{"compound": "KLi4NbO5", "space_group": "P-1, triclinic", "system": "Ti replacing Nb (Ti_Nb)", "method": "ML-r²SCAN with HSE06 band edges", "remark": "further charges may be stable", "transition level above valence band (0/-1) [eV]": 1.40}
{"compound": "Ga2TeS4", "space_group": "I4/m, tetragonal", "system": "S vacancy (V_S)", "method": "ML-DD-RSH-CAM", "remark": "further charges may be stable", "transition level above valence band (0/-1) [eV]": 1.32}
{"compound": "AlPO4", "space_group": "P3121, trigonal", "system": "Mg replacing Al (Mg_Al)", "method": "ML-HSE", "remark": "further charges may be stable", "transition level above valence band (0/-1) [eV]": 1.13}
{"compound": "Co2SiO4", "space_group": "I-42d, tetragonal", "system": "Co vacancy (V_Co)", "method": "ML-HSE", "remark": "further charges may be stable", "transition level above valence band (0/-1) [eV]": 1.28}
{"compound": "Ga7AlP8", "space_group": "F-43m, cubic", "system": "P interstitial (P_i)", "method": "ML-HSE", "remark": "further charges may be stable", "transition level above valence band (0/-1) [eV]": 1.28}
{"compound": "Mg2SnS3", "space_group": "Cmc21, orthorhombic", "system": "S on the Sn site (S_Sn)", "method": "ML-r²SCAN with HSE06 band edges", "remark": "further charges may be stable", "transition level above valence band (0/-1) [eV]": 1.17}
{"compound": "RuSiO4", "space_group": "I-4, tetragonal", "system": "O interstitial (O_i)", "method": "ML-r²SCAN with HSE06 band edges", "remark": "further charges may be stable", "transition level above valence band (0/-1) [eV]": 1.79}
{"compound": "Ba2SrO3", "space_group": "Immm, orthorhombic", "system": "Li replacing Sr (Li_Sr)", "method": "ML-r²SCAN with HSE06 band edges", "remark": "further charges may be stable", "transition level above valence band (0/-1) [eV]": 0.52}